Machine-learning estimates, not calculations

When F-43m AgI (110) with a P42/mnm RuO2 (110) overlayer is calculated with surrogate r2SCAN+rVV10 (remark: this method failed a lab check: work of separation), the work of separation is 0.76 J m⁻².